compound; space group; theory; estimated band gap [eV]
Cr5Nb2W; Pbam; ML-r2SCAN; 0.00
tetragonal LaRuGeO; P4/nmm, tetragonal; ML-r2SCAN; 0.00
AgSi3; P4/nmm; ML-r2SCAN; 0.00
orthorhombic sodium tetrathiotantalate; Fdd2, orthorhombic; ML-r2SCAN; 3.03
monoclinic KZnSiO2(BO3); C2, monoclinic; ML-r2SCAN; 4.38
monoclinic Sr6Hf6C4Br3N6Cl15; Cm, monoclinic; ML-r²SCAN0; 3.95
SrGa2O4; P21; ML-r2SCAN; 3.69
tetragonal Zr2SiB; I4_1md, tetragonal; ML-r2SCAN; 0.00